All values below are estimates from a machine-learned model of what the named method would give, not calculations or measurements. Some random noise has been added.

Method: ML-r2SCAN; property: relaxed work of separation (cost per unit area of detaching the film, with the impurity on the more favourable face); structure: the W(110)-on-α-cristobalite-type SiO2(111) interface carrying 5.7 P atoms per square nanometre (remark: not checked against measurements); value: 0.1 J/m².
Method: ML-HSE06; property: pairwise binding energy; structure: a single Ni interstitial trapped at a vacant Sr site in tetragonal SrTiO3 (remark: all defects neutral); value: 4.70 eV.
Turning to one Sn atom in place of a host Ge atom next to a single Pt interstitial in SiGe, ordered as zinc blende (the real alloy is random), the ML-HSE06 defect binding energy (pair and separate parts all uncharged, positive means bound) amounts to 0.0 eV.
Entry for an empty O lattice site paired with Se substituting for O at nearest-neighbour distance in wurtzite BeO: ML-HSE06 neutral-pair binding energy = 1.09 eV.
The ML-HSE06 number for the full dissociation energy (cost of separating the cluster into a vacancy and individual dopants, all neutral) of a vacancy whose nearest neighbours include three Sb and one B in Ge (Fd-3m) is 4.7 eV.
Evaluating the pair binding energy (energy of the isolated neutral defects minus that of the neutral pair) for a complex of one Sn atom in place of a host Si atom and the La-on-Si substitution at nearest-neighbour separation in SiC (P63mc) with ML-HSE06 gives 0.38 eV.
Our ML-HSE06 estimate of the binding energy for the nearest-neighbour pair of a substitutional W atom and the S_Si substitutional defect in silicon (remark: all defects neutral) is 2.01 eV.
